Surrogate-model predictions for possibly hypothetical materials:

- Sn3VMo3SbO16 (Pm), (011)-oriented surface, from the bulk band edges: ML-r2SCAN ionisation energy 6.62 eV
- Nb3Cd6Ag3S2O24 (P-1), neutral missing oxygen atom, at the O-rich extreme: ML-r2SCAN energy of formation 1.43 eV
- Au(001) on LaPO4(010) (monazite structure): ML-r²SCAN+rVV10 with HSE06 band edges electron injection barrier 4.28 eV
- PoO2 (P63/mmc), substitutional boron impurity at the oxygen site: ML-HSE06 (remark: further charges may be stable) acceptor ionization energy (0/−) 1.72 eV